Estimated by a model fitted to DFT

chromium(110) on a fluorite-type barium fluoride (111) substrate by ML-r²SCAN+rVV10 (remark: this method failed a lab check: a work of adhesion's change between two substrates) => work of separation 0.67 J/m²
Ag(111) on V2O5(001) (shcherbinaite structure) by ML-r²SCAN+rVV10 (remark: this method failed a lab check: a work of adhesion's change between two substrates) => work of separation 0.82 J/m²